# Properties predicted by machine learning (not calculations)

MgMoF8 (space group No. 124), (100) surface
functional: ML-r2SCAN+rVV10
IP: 9.9 eV

TiBr2 (titanium dibromide) (space group No. 194), (10-11) surface
functional: ML-r2SCAN
IP: 4.4 eV

GeTeO4 (space group No. 13), (10-1) surface
functional: ML-r2SCAN
IP: 6.6 eV

LiYS2 (space group Pmmn), (001) surface
functional: ML-r2SCAN+rVV10
IP: 5.5 eV